## tetragonal SrAg2S2 [No. 141]
ML-DFT (r2SCAN) results
bulk modulus: 41.8 GPa

## orthorhombic Ca3Ti2O7 (110)/orthorhombic NdRhO3 (001) heterostructure
ML-r²SCAN+rVV10 with HSE06 band edges results
remark: 4f levels left out
valence offset (film less substrate): -1.61 eV

## monoclinic Y2Al3Ge2 [No. 12]
ML-DFT (r2SCAN) results
shear modulus: 62 GPa

## monoclinic SiS2 [No. 14], missing S atom (v(S))
ML-hybrid DFT (HSE06) results
remark: further charges may be stable
transition level above valence band (0/-1): 3.60 eV

## LiAlSi5Sb6 [P31m], (2-1-12) surface
ML-DFT (r2SCAN) results
surface energy: 0.54 J/m²

## tetragonal Tl2ZnSnS4 [No. 121], (101) surface plane
ML-r²SCAN+rVV10 results
surface energy: 0.39 J/m²

## In0.1875Ga0.8125As0.0625P0.9375/Al0.375Ga0.625As0.75Sb0.25 heterojunction on a (001) In0.625Ga0.375As substrate
ML-HSE06 + SOC results
remark: this method failed a lab check
electron barrier from the first layer into the second: 0.18 eV

## LaScO3/K0.5Ag0.5TaO3 heterojunction on a (001) SrTiO3 substrate
an ML model of a dielectric-dependent hybrid + SOC results
remark: this method failed a lab check
hole barrier from the first layer into the second: -0.20 eV

## hexagonal Fe2(TeO3)3 [No. 176]
ML-DFT (r2SCAN) results
remark: without LO-TO splitting
highest zone-center phonon: 832 cm⁻¹

## Au [Fm-3m], dilute Si solute
ML-DFT (r2SCAN) results
heat of solution from its element: 0.98 eV

## orthorhombic Al6As2Se3S3 [No. 31], T/K = 300
ML-r²SCAN+rVV10 results
isotopically pure lattice thermal conductivity: 10.6 W/(m K)

## hexagonal Ti6MnSi2 [No. 189]
ML-DFT (r2SCAN) results
formation energy: -0.45 eV per atom

## a-In2O3-ZnO-HfO2 (molar ratio 60:20.8:19.2)
ML-r²SCAN+rVV10 results
remark: a learned potential made the glass
Young's modulus: 111 GPa

## amorphous Zn32W31Ga22Si15 oxide
ML-r²SCAN+rVV10 results
remark: a learned potential made the glass
Young's modulus: 55 GPa

## crystalline Zr3MoC4 on amorphous SiO2
ML-DFT (r2SCAN) results
remark: a learned potential made the glass
unrelaxed work of separation: 1.05 J/m²

## triclinic LaPm2TaH2S2O4 [No. 2]
ML-DFT (r2SCAN) results
electronic permittivity by r2SCAN: 5.51